Neural-network predictions for real and hypothetical materials (not first-principles results)

With ML-r2SCAN, we obtain for the (110) surface of nickel metavanadate (NiV2O6) (#60) (from the bulk band edges) an ionization potential (IP) of 8.3 eV.
Calculations on the (001) surface of CaGe2O5 (#60) with ML-r2SCAN yield an ionization potential (IP) of 6.2 eV.
With ML-r2SCAN, we obtain for Rh5In4Sn (P4/mmm) a bare plasma frequency ωpl of 4.6 eV.
With ML-r2SCAN, we obtain for the interface between NbC and BP(110) a specific interface energy γi of 1.5 J/m².
With ML-r²SCAN with HSE06 band edges, we obtain for an aluminum dopant on a germanium site in CZGSe (Cu2ZnGeSe4) (#121) (at the chemical potential limit most favorable to the defect) (remark: further charges may be stable) an E_form (EF at midgap) of 0.3 eV.
With ML-r2SCAN, we obtain for Sr3Y2Cu2 (#12) a predicted band gap Eg of 0.0 eV.
Calculations on Zn2PtAl (C2/m) with ML-r2SCAN yield a shear modulus μ of 54 GPa.
With ML-r2SCAN, we obtain for Cs2MgS3 (#2) a conduction-band effective mass of 1.1 mₑ.